Learned estimates of DFT results for materials that may not exist

When Tl₂SnO₄ (Cmce, orthorhombic) is calculated with ML-G0W0 with spin-orbit coupling, the predicted bandgap is 1.95 eV.